compound  functional  rigid work of separation [J m-2]
Rh (111) contact to PdSe₂ monolayer  ML-r2SCAN+rVV10  2.7